Ni3S2(10-11) [R32]/ScSb(100) [Fm-3m]
functional: ML-r²SCAN+rVV10
remark: this method failed a lab check
work of separation: 1.12 J/m²